Estimates for ideal, clean interfaces

* trigonal Sb$_{2}$Te(0001) on a bcc Mo(111) substrate: ML-predicted r2SCAN+rVV10 work of separation 2.91 J/m²
* Td-WTe$_{2}$(001) on a rhombohedral Sb$_{2}$TeSe$_{2}$(0001) substrate: ML-predicted r2SCAN+rVV10 (remark: this method failed a lab check: work of separation) work of separation 0.27 J/m²
* K(110) on Sn-ended SrSnO3(010) (orthorhombic perovskite structure): ML-predicted r2SCAN+rVV10 (remark: this method failed a lab check: a work of adhesion's change between two substrates) work of separation 1.56 J/m²
* F-43m InAs(110) on Pca21 ZrO2(100): ML-predicted r2SCAN+rVV10 work of separation 0.53 J/m²
* hexagonal Hf(10$\bar{1}$1) on a double perovskite Ca$_{3}$WO$_{6}$(10$\bar{1}$) substrate: ML-predicted r2SCAN+rVV10 (remark: this method failed a lab check: work of separation) work of separation 2.53 J/m²
* P63/mmc Hf(10-10) on Pnma Ca2Sn(001): ML-predicted r2SCAN+rVV10 (remark: this method failed a lab check: work of separation) work of separation 1.77 J/m²
* Pb(111)–orthorhombic perovskite-structured LaGaO$_{3}$(120) interface: ML-predicted r2SCAN+rVV10 (remark: this method failed a lab check: a work of adhesion's change between two substrates) work of separation 0.65 J/m²
* C2/m NbSb2(10-1) on Im-3m Li(100): ML-predicted r2SCAN+rVV10 work of separation 1.85 J/m²